# Estimates from a network trained on simulations for known or invented materials (not first-principles results)

compound & symmetry & system & functional & remark & result \\
\hline
Y3Ga5O12 & Ia-3d & Rh on Ga's site & an ML model of the study of a defect (r2SCAN, against HSE06's band edges) & further charges may be stable & defect's formation energy in mid-gap, under the growth that favours it 0.18 eV \\
Al2ZnGeN4 & I-42m & substitutional F impurity at the Ge site (FGe) & an ML model of the study of a defect (r2SCAN, against HSE06's band edges) & further charges may be stable & defect's formation energy in mid-gap, under the growth that favours it 7.68 eV \\
alpha-magnesium sulfate & - & substitutional Li impurity at the Mg site (LiMg) & ML-r2SCAN with HSE06 band edges & further charges may be stable & transition level above valence band (0/-1) 1.80 eV \\
C15H12N2O6 & P-1 & - & ML-r2SCAN+rVV10 & - & estimated band gap 2.32 eV \\
B4PF9 & Pnma & F vacancy (VF) & ML-r2SCAN+rVV10 with HSE06 band edges & further charges may be stable & transition level above valence band (+1/0) 2.78 eV \\
a-(ZnO)0.57(HfO2)0.43 & - & - & ML-r2SCAN+rVV10 & a learned potential made the glass & Young's modulus 114 GPa \\
amorphous Si66Mg24Y10 oxynitride with 51% N & - & - & ML-r2SCAN with HSE06's shift & a learned potential made the glass; this method failed a lab check & estimated Tauc gap 4.83 eV \\
C6H10N4O & P-1 & substitutional Mo impurity at the C site (MoC) & ML-DD-RSH-CAM & further charges may be stable & transition level above valence band (+1/0) 3.14 eV \\
Zr2GeTe & R3m & - & ML-r2SCAN meta-GGA & - & bulk modulus 103 GPa \\
MoMnTeO6 bilayer & - & - & ML-r2SCAN+rVV10 & this method failed a lab check & work of separation 0.541 J/m² \\
amorphous Ga12Si14Se62S12 & - & - & ML-HSE06 hybrid DFT & a learned potential made the glass & estimated gap without tail states 2.26 eV \\
Mg5Au5Sr2(111) surface & Pmmm & - & ML-r2SCAN meta-GGA & - & surface energy 0.84 J/m2 \\
GaN–CdZnO (Cd content 25%) heterointerface on ZnO(10−10) & - & - & ML-HSE06 + SOC & this method failed a lab check & hole barrier from the first layer into the second -0.10 eV \\
amorphous Ta0.6Ge0.4O2.3 on InAlAs2 & - & - & ML-r2SCAN with hybrid band edges & a learned potential made the glass; this method failed a lab check & electron barrier 1.16 eV \\
SrPtBi2 & P4/nmm & - & ML-r2SCAN meta-GGA & - & phonon-limited resistivity at 300 K 53 μΩ cm \\
Sn & I41/amd & dilute In solute & ML-r2SCAN meta-GGA & - & heat of solution from its element 0.16 eV \\